Machine-learning estimates for known or invented materials (not simulated directly).

1. Li₂LaIrH₈ in P3̄: ML-r2SCAN distance to the next conduction band 1.0 eV
2. K₄ZnSn₈H₆F₄₄ in C2/c: ML-r2SCAN distance to the next conduction band 0.7 eV